Surrogate-model predictions

* gallium mononitride, tungsten substitutional on gallium paired with a sulfur substitutional on nitrogen (W<sub>Ga</sub>–S<sub>N</sub>): ML-estimated HSE06 binding energy (positive if they attract) (between neutral defects) 0.49 eV
* alpha-SnO in P4/nmm, Ba on Sn's site next to Ga on Sn's site: surrogate HSE06 binding energy (positive if they attract) (Ba_Sn(0) + Ga_Sn(+1) → Ba_Sn–Ga_Sn(+1)) 0.24 eV
* magnesium monoxide, tin substitutional on magnesium paired with a chlorine substitutional on oxygen (Sn<sub>Mg</sub>–Cl<sub>O</sub>): surrogate HSE06 (remark: shallow levels aren't counted) transition level below conduction band (+3/+1) 2.59 eV
* monoclinic ZrO2 in P21/c, As on O's site next to F on O's site: ML-estimated HSE06 binding energy (positive if they attract) (As_O(+7) + F_O(+1) → As_O–F_O(+8)) -0.94 eV
* α-quartz silicon(IV) oxide in P3<sub>2</sub>21, phosphorus substitutional on oxygen paired with an arsenic substitutional on silicon (P<sub>O</sub>–As<sub>Si</sub>): surrogate HSE06 (remark: shallow levels aren't counted) transition level above valence band (+4/+3) 0.02 eV
* disilicon dinitride oxide in Cmc2<sub>1</sub>, phosphorus substitutional on silicon paired with a magnesium substitutional on silicon (P<sub>Si</sub>–Mg<sub>Si</sub>): surrogate HSE06 (remark: shallow levels aren't counted) transition level above valence band (-1/-3) 5.92 eV
* ordered Hf<sub>0.5</sub>Zr<sub>0.5</sub>O<sub>2</sub> in Pc, tungsten substitutional on hafnium paired with a scandium substitutional on hafnium (W<sub>Hf</sub>–Sc<sub>Hf</sub>), alloy in an ordered configuration: surrogate HSE06 (remark: shallow levels aren't counted) transition level above valence band (-1/-2) 4.85 eV
* rutile SnO2 in P42/mnm, S on O's site next to W on Sn's site: ML-predicted HSE06 binding energy (positive if they attract) (between neutral defects) 0.37 eV
* cubic boron monoarsenide in F-43m, interstitial hydrogen paired with an iodine substitutional on arsenic (H<sub>i</sub>–I<sub>As</sub>): ML-estimated HSE06 binding energy (positive if they attract) (between neutral defects) 1.71 eV
* alpha-quartz germanium(IV) oxide in P3<sub>1</sub>21, tellurium substitutional on oxygen paired with a phosphorus substitutional on germanium (Te<sub>O</sub>–P<sub>Ge</sub>): surrogate HSE06 (remark: shallow levels aren't counted) transition level above valence band (+3/+2) 0.7 eV
* elemental silicon, interstitial manganese paired with interstitial chromium (Mn<sub>i</sub>–Cr<sub>i</sub>): ML-estimated HSE06 binding energy (positive if they attract) (Cr_i(+1) + Mn_i(+1) → Cr_i–Mn_i(+2)) 0.35 eV
* ceria (CeO2) in Fm-3m, B on Ce's site next to Re on Ce's site: surrogate HSE06 binding energy (positive if they attract) (B_Ce(-1) + Re_Ce(+2) → B_Ce–Re_Ce(+1)) 0.88 eV